Estimates for ideal, clean interfaces

## Ba₃SnO(110) deposited on hexagonal GaN(112̄0)
ML-estimated r²SCAN+rVV10 results
remark: this method failed a lab check: work of separation
W_sep: 1.09 J m⁻²

## R-3m NaHoS2(0001) on Pm-3m CsPbF3(110)
ML-estimated r²SCAN+rVV10 results
W_sep: 0.42 J m⁻²

## LaSn₃(100) deposited on CrB(111)
ML-estimated r²SCAN+rVV10 results
W_sep: 2.37 J m⁻²

## P2/c ZnWO4(010) on Immm Li2PdO2(011)
ML-estimated r²SCAN+rVV10 results
W_sep: 0.88 J m⁻²